{"compound": "Zr3FeAl3In2", "space_group": "P-62m, #189", "method": "ML-DFT (r2SCAN)", "largest magnetic moment from the spin density integrated over an atomic sphere [Bohr magnetons]": 1.6}
{"compound": "Tl2PtBr4", "space_group": "P4/mmm", "method": "ML-r²SCAN+rVV10", "CB1–CB2 separation [eV]": 2.6}
{"compound": "Au2Mg", "space_group": "C2/m", "method": "ML-DFT (r2SCAN)", "ρ × λ (worst axis) [×10⁻¹⁶ Ω m²]": 13}
{"compound": "Y2HfSn2", "space_group": "P4/mbm, #127", "method": "ML-DFT (r2SCAN)", "ρ × λ (worst axis) [×10⁻¹⁶ Ω m²]": 34}